Surrogate-model predictions

Formula  Functional  Remark  Result
film of tetragonal BaTiO3 (110) on cubic ScPdSb (110)  ML-predicted r²SCAN+rVV10  -  work of separation (WoS) 1.6 J/m^2
Pnnm CuSe2(001) on I-42m Ag2BaGeS4(110)  ML-predicted r²SCAN+rVV10  this method failed a lab check: work of separation  work of separation (WoS) 0.6 J/m^2
Fm-3m Cu(100) on Cmce Ga(100)  ML-predicted r²SCAN+rVV10  -  work of separation (WoS) 2.4 J/m^2
film of fcc Al (100) on cubic SnTe (100)  ML-predicted r²SCAN+rVV10  this method failed a lab check: work of separation  work of separation (WoS) 0.8 J/m^2
Fm-3m ZrB12(110) on Pnma Rb2ZnCl4(010)  ML-predicted r²SCAN+rVV10  this method failed a lab check: work of separation  work of separation (WoS) 0.7 J/m^2
P2/c ScTaO4(110) on C2/m BaBiO3(10-1)  ML-predicted r²SCAN+rVV10  -  work of separation (WoS) 1.2 J/m^2
film of orthorhombic Y3Ge4 (001) on cubic MgAu (111)  ML-predicted r²SCAN+rVV10  -  work of separation (WoS) 1.9 J/m^2
NbN (001)/La (111) interface  ML-predicted r²SCAN+rVV10  this method has passed no lab check, and failed one on pairs that react  interfacial cleavage energy 2.3 J/m^2